Surrogate-model predictions

Nb5Si3(101) (I4/mcm)/TaSb2(001) (C2/m) / ML-estimated r²SCAN+rVV10 / work of separation (WoS) 3.94 J/m2
Ni(110) (Fm-3m)/CuGaTe2(110) (I-42d) / ML-estimated r²SCAN+rVV10 (remark: this method failed a lab check: work of separation) / work of separation (WoS) 2.53 J/m2